These calculated values have been blurred a little, so none is exact.

Density functional theory with approximate r²SCAN puts the energy change on moving the impurity from the main interface site to a lattice site in the fifth silicon atomic layer for substitutional Be on Ge or Si sites at the Si0.5Ge0.5/Si(110) interface (1.19×10¹⁴ cm⁻²) (remark: the alloy is an ordered stand-in) at 0.58 eV.
System: the orthorhombic ScGe2(010)/tetragonal Cr5B3(001) interface; functional: approximate r2SCAN+rVV10; interface separation energy: about 5.8 J/m².
Approximate HSE06 puts the binding energy (neutral pair from neutral constituents, energy cost of separating the pair) for B on Mg's site next to a vacancy of O in MgO (Fm-3m) (remark: B_Mg–v_O can rearrange into a lower defect) at 0.4 eV.
The short answer is that the approximate r2SCAN with HSE06 band edges E_F − E_v at the interface for the Zr2Cu–AlGaN2(000-1) interface (remark: this method failed its lab check) is about 3.87 eV.
